Properties predicted by machine learning for known or invented materials.

formula, space group, functional, remark, highest zone-center phonon [cm-1]
Sn2TeS6, "C2/m, monoclinic", ML-r2SCAN+rVV10, without LO-TO splitting, 333
NiZrTiS4, "Imma, orthorhombic", ML-r2SCAN, without LO-TO splitting, 378
Si2H4Cl2Pt, "P-1, triclinic", ML-r2SCAN+rVV10, without LO-TO splitting, 2447
Cs2RbInO3, C2/m, ML-r2SCANh, without LO-TO splitting, 580
TaTlVBiO8, "Imm2, orthorhombic", ML-r2SCAN, without LO-TO splitting, 905
SnMo2O8, "P-3m1, trigonal", ML-r2SCAN, without LO-TO splitting, 1019
BiB3O6, "Pna21, orthorhombic", ML-r2SCANh, without LO-TO splitting, 1356
Na2Ca7Mn2V2Si10O36, C2/c, ML-r2SCAN, without LO-TO splitting, 1114
YRhO3, "R3c, rhombohedral", ML-HSE06, without LO-TO splitting, 639
Al3Si3Ge4O15, "Pmmn, orthorhombic", ML-r2SCAN+U, without LO-TO splitting, 1106
Ga3BiP3H3, "Cmc21, orthorhombic", ML-HSEsol, without LO-TO splitting, 2020
BaBe8As6, "R-3, rhombohedral", ML-r2SCAN+rVV10, without LO-TO splitting, 559
Sr3CrMn2O9, "C2/m, monoclinic", ML-r2SCAN+U, without LO-TO splitting, 749
Sr4As2Te, Fd-3m, ML-r2SCAN+rVV10, without LO-TO splitting, 190
NaCdFeF6, "P212121, orthorhombic", ML-r2SCAN+U, without LO-TO splitting, 566
IrCdTlH6, "P312, trigonal", ML-r2SCAN, without LO-TO splitting, 2122